Estimated by a model fitted to DFT

| Formula | Method | Remark | Work per unit area to separate the interface into two free surfaces [J/m²] |
|---|---|---|---|
| orthorhombic PtF4(010)/TiO2(101) [P42/mnm] interface | ML-estimated r²SCAN+rVV10 | - | 1.03 |
| Pm-3m YAg(100) on P63/mmc PtSb(10-10) | ML-estimated r²SCAN+rVV10 | - | 2.98 |
| rhombohedral BaTiO3(11-20)/tetragonal CuAlSe2(103) interface | ML-estimated r²SCAN+rVV10 | - | 0.72 |
| TiAl3-type NbGa3(112)/tetragonal Fe2B(001) interface | ML-estimated r²SCAN+rVV10 | - | 4.07 |
| antifluorite Rh2P(110)/rhombohedral Bi(0001) interface | ML-estimated r²SCAN+rVV10 | - | 1.26 |
| R-3m As(0001) on P-3m1 TiTe2(0001) | ML-estimated r²SCAN+rVV10 | - | 0.43 |
| cubic Ir(111)/tetragonal Cu2ZnGeS4(103) interface | ML-estimated r²SCAN+rVV10 | this method failed a lab check: work of separation | 2.08 |
| P213 RhSi(110) on Pm-3m KZnF3(110) | ML-estimated r²SCAN+rVV10 | this method failed a lab check: work of separation | 0.57 |